Crystal, Space group, Case, Method, Remark, Result
CaYAl3OS6, "Pc, monoclinic", -, ML-r2SCAN meta-GGA, -, electronic permittivity 4.49
C26H38N6Ni, "C2/m, monoclinic", -, ML-r2SCAN+rVV10, -, shear modulus 5.3 GPa
KGdWO5, "Ama2, orthorhombic", at T = 300 K, ML-r2SCAN meta-GGA, -, isotopically pure lattice thermal conductivity 1.55 W/(m K)
glassy B20.7Si19.1O42.1N18.1, -, -, ML-r2SCAN with HSE06's shift, a learned potential made the glass; this method failed a lab check, estimated Tauc gap 5.40 eV